Estimates, from a fitted model

For each compound: ML-estimated bandgap [electron volts]; ML-estimated highest optical phonon frequency [meV]
Sr6Co3S22Os2As3: 1.21 59
Mg2BrN: 3.70 62
Li2ZnGe3O8: 5.00 110
Zn0.71Hg0.29Se: 1.38 28
Li0.8Ag1.2MnSn3S8: 1.47 46
Cu2CdSnS2.4Se1.6: 1.20 41
Ca3.1Nd0.9Bi3: 0.24 25
Bi2As0.04Te2.96: 0.17 17